Neural-network predictions.

orthorhombic Ni2Ti3O8 (space group Cmm2, no. 35)
functional: ML-HSE06
electronic permittivity: 5.07

Hg5Mg7Se12 (space group C2)
functional: ML-r2SCANh
electronic permittivity: 5.75

K2CuVSe4 (space group Cc)
functional: ML-r2SCAN
electronic permittivity by r2SCAN: 5.69

monoclinic Zn(HSeO4)2 (space group P2_1/c, no. 14)
functional: ML-HSE06
electronic permittivity: 2.69

orthorhombic C6H4CuNO2 (space group Fdd2, no. 43)
functional: ML-r2SCAN
electronic permittivity: 3.66

Ag2NiInF7 (space group Imma)
functional: ML-HSE06
electronic permittivity: 2.47

triclinic Cd3Si3HgGeAs8 (space group P-1, no. 2)
functional: ML-r2SCAN
electronic permittivity by r2SCAN: 13.4

tetragonal Ca2FeO3F (space group P4/nmm, no. 129)
functional: ML-HSE06
electronic permittivity: 3.68

monoclinic Ag2CdSiSe3Te (space group Cm, no. 8)
functional: ML-r2SCAN
electronic permittivity by r2SCAN: 7.72

cubic MgSe (space group F-43m, no. 216)
functional: ML-r2SCAN
electronic permittivity: 4.20

Sb2O5 (space group Pc)
functional: ML-HSE06
electronic permittivity: 3.91

Si7Sn3O20 (space group Cmmm)
functional: ML-r2SCAN
electronic permittivity: 3.37

trigonal LiTlHfF6 (space group P-31c, no. 163)
functional: ML-HSE06
electronic permittivity: 2.25

orthorhombic ZnSiF6 (space group Immm, no. 71)
functional: ML-HSE06
electronic permittivity: 1.97

Zn3TiO5 (space group P63/mmc)
functional: ML-HSE06
electronic permittivity: 4.19

monoclinic LiCa2Al(CN2)4 (space group C2/c, no. 15)
functional: ML-HSE06
electronic permittivity: 3.33